Estimates, from a fitted model

Table. ML-estimated band gap [eV].
Cu0.45K0.05GePb1.75S4: 1.62
Nd2RbCuSe4: 1.59
LiBi3P2W2O16: 3.41
Ga3SbAs2: 0.88
ZnSiAg2Te4: 1.60
DyH9Cl3N3: 5.59
Ta1.4Nb0.6Mn3O8: 2.77
RbGdMgSe3: 3.16
Sm8Ti2HgSe9S8: 0.83
KDyGe3Se8: 1.98
NaSbSe4Ag2: 1.56
H2BrO3: 4.56
Na2Be0.8Hg3.2B4O11: 3.07
Rb2SeBr6: 2.05
Na2Be(SiSe3)2: 3.08
Ca2Sr2Al4O10: 6.15
CuIn0.82Al0.18Se2: 1.20
CsLiMo0.94Ti0.06O4: 3.99
NdCs2Ag2S4: 2.62
GaAs0.97Sb0.03: 1.29
AlAs0.49Sb0.51: 1.68
RbGa0.1Bi0.9Se2: 0.92
Na3Ti6Bi3Ir2O22: 2.19
SrAg1.97K0.03GeS4: 1.83